Estimated by a model fitted to DFT

[ML-predicted r2SCAN+rVV10] WC-ended ζ-Fe2N-structured W2C (110)/Ce (111) interface (remark: this method has passed no lab check, and failed one on pairs that react): separation work = 4.27 J m⁻²
[ML-predicted r2SCAN+rVV10] Y(0001) on V-ended SrVO3(001) (cubic perovskite structure) (remark: this method has passed no lab check, and failed one on pairs that react): separation work = 3.37 J m⁻²
[ML-predicted r2SCAN+rVV10] Ta2N (10-10)/LiPd (10-11) stack: ideal work of separation (W_sep) = 2.93 J m⁻²
[ML-predicted r2SCAN+rVV10] MoB (001)/Cu (100) stack: ideal work of separation (W_sep) = 3.87 J m⁻²
[ML-predicted r2SCAN+rVV10] Mg (0001)/VB2 (10-11) stack: ideal work of separation (W_sep) = 2.27 J m⁻²
[ML-predicted r2SCAN+rVV10] cubic CdSe (110)/KLaO2 (10-14) stack: ideal work of separation (W_sep) = 0.54 J m⁻²
[ML-predicted r2SCAN+rVV10] Tb (10-11)/δ-NbN (100) stack: ideal work of separation (W_sep) = 2.72 J m⁻²
[ML-predicted r2SCAN+rVV10] ScPt3 (111)/Na2Te (111) stack (remark: this method failed a lab check: work of separation): ideal work of separation (W_sep) = 0.89 J m⁻²
[ML-predicted r2SCAN+rVV10] CuAl2 (110)/trigonal SiO2 (10-10) stack (remark: this method failed a lab check: work of separation): ideal work of separation (W_sep) = 2.47 J m⁻²
[ML-predicted r2SCAN+rVV10] Tc (10-10)/Sb2Te3 (0001) stack (remark: this method failed a lab check: work of separation): ideal work of separation (W_sep) = 1.78 J m⁻²
[ML-predicted r2SCAN+rVV10] NbC (100)/PbF4 (001) stack (remark: this method failed a lab check: work of separation): ideal work of separation (W_sep) = 2.33 J m⁻²
[ML-predicted r2SCAN+rVV10] ScN (100)/Ca4Bi2O (001) stack: ideal work of separation (W_sep) = 0.69 J m⁻²
[ML-predicted r2SCAN+rVV10] Pt3Ge2 (100)/Cu2CdSiTe4 (110) stack (remark: this method failed a lab check: work of separation): ideal work of separation (W_sep) = 1.67 J m⁻²
[ML-predicted r2SCAN+rVV10] AlB2-type YSi2 (10-11)/Pd (111) stack: ideal work of separation (W_sep) = 3.8 J m⁻²
[ML-predicted r2SCAN+rVV10] MnBi (10-10)/Li (110) stack: ideal work of separation (W_sep) = 1.52 J m⁻²
[ML-predicted r2SCAN+rVV10] NbIr3 (110)/ZrSe3 (101) stack (remark: this method failed a lab check: work of separation): ideal work of separation (W_sep) = 2.6 J m⁻²
[ML-predicted r2SCAN+rVV10] TiS2 (0001)/BaS3 (001) stack: ideal work of separation (W_sep) = 0.2 J m⁻²
[ML-predicted r2SCAN+rVV10] Fe (110)/trigonal La2O3 (01-11) stack (remark: this method failed a lab check: work of separation): ideal work of separation (W_sep) = 1.43 J m⁻²
[ML-predicted r2SCAN+rVV10] La-ended X1 oxyorthosilicate-structured La2SiO5 (010)/Nb (110) interface (remark: this method failed a lab check: a work of adhesion's change between two substrates): separation work = 1.5 J m⁻²
[ML-predicted r2SCAN+rVV10] P42/mnm CoGa3(111) on F-43m CdSe(111)A (remark: this method failed a lab check: work of separation): ideal work of separation (W_sep) = 1.17 J m⁻²
[ML-predicted r2SCAN+rVV10] Bi2S3 (100)/Bi2TeO5 (100) stack: ideal work of separation (W_sep) = 0.28 J m⁻²
[ML-predicted r2SCAN+rVV10] I4/mmm HfH2(101) on Im-3m Na(100): ideal work of separation (W_sep) = 0.75 J m⁻²
[ML-predicted r2SCAN+rVV10] Nb (111)/CuS2 (100) stack: ideal work of separation (W_sep) = 5.06 J m⁻²
[ML-predicted r2SCAN+rVV10] WSi-ended W5Si3-structured W5Si3 (110)/Ca (001) interface (remark: this method has passed no lab check, and failed one on pairs that react): separation work = 2.5 J m⁻²